Machine-learning estimates, not calculations

## CuSe2 (010)/BaGeF6 (01-12) stack
estimated r²SCAN+rVV10 results
remark: this method failed a lab check: work of separation
work of separation (WoS): 0.3 J m-2

## PtCoO2 (01-12)/Pt3Ge (211) stack
estimated r²SCAN+rVV10 results
work of separation (WoS): 2.09 J m-2